Rough figures, taken from calculations and perturbed at random.

The table lists the approximate HSE06+SOC hole barrier from the first layer into the second for the GaAs1−xSbx (x = 0.5)/AlAs1−xSbx (x = 0.4375) heterojunction, (110) orientation, at the in-plane lattice constant of InP as 0.5 eV.
Applied to the AlxGa1−xSb (x = 0.5625)/InxGa1−xSb (x = 0.0625) heterojunction, (001) orientation, at the in-plane lattice constant of In0.0625Ga0.9375Sb, approximate HSE06+SOC gives the hole barrier from the first layer into the second as about -0.09 eV.
The approximate HSE06+SOC hole barrier from the first layer into the second for the AlxGa1−xN (x = 0.5)/In0.25Al0.375Ga0.375N heterojunction, (0001) orientation, at the in-plane lattice constant of GaN (remark: this method failed a lab check: barrier for holes) is about -0.41 eV.
Approximate HSE06+SOC predicts the hole barrier from the first layer into the second for the Si0.28125Ge0.59375Sn0.125/Ge heterojunction, (001) orientation, at the in-plane lattice constant of Ge to be about 0.04 eV.
Applied to the InxGa1−xAs (x = 0.0625)/In0.125Al0.875As0.875P0.125 heterojunction, (110) orientation, at the in-plane lattice constant of GaAs, approximate HSE06+SOC gives the hole barrier from the first layer into the second as about 0.25 eV.
Next is the ZnxCd1−xSe (x = 0.875)/MgS1−xSex (x = 0.125) heterojunction, (001) orientation, at the in-plane lattice constant of GaAs, where approximate HSE06+SOC puts the hole barrier from the first layer into the second at about 1.5 eV.
Approximate HSE06+SOC | Ge/Zn0.3125Cd0.6875S on Ge(110) | hole barrier from the first layer into the second | 1.9 eV
The short answer is that the approximate HSE06+SOC hole barrier from the first layer into the second for Al0.3125Ga0.6875P/AlP on GaP(001) is about 0.44 eV.
In approximate HSE06+SOC, the hole barrier from the first layer into the second associated with the InxAl1−xP (x = 0.6875)/InP heterojunction, (110) orientation, at the in-plane lattice constant of InP is -0.06 eV.
Applied to the Si1−xGex (x = 0.25)/Si1−xSnx (x = 0.125) heterojunction, (110) orientation, at the in-plane lattice constant of Si, approximate HSE06+SOC gives the hole barrier from the first layer into the second as -0.3 eV.
For the hole barrier from the first layer into the second for the InAs1−xPx (x = 0.3125)/InAs1−xPx (x = 0.4375) heterojunction, (110) orientation, at the in-plane lattice constant of InP, the approximate HSE06+SOC value is 0.1 eV.
The approximate HSE06+SOC result for the hole barrier from the first layer into the second of the AlxGa1−xSb (x = 0.3125)/In0.25Al0.75As0.3125Sb0.6875 heterojunction, (001) orientation, at the in-plane lattice constant of GaSb is 0.36 eV.
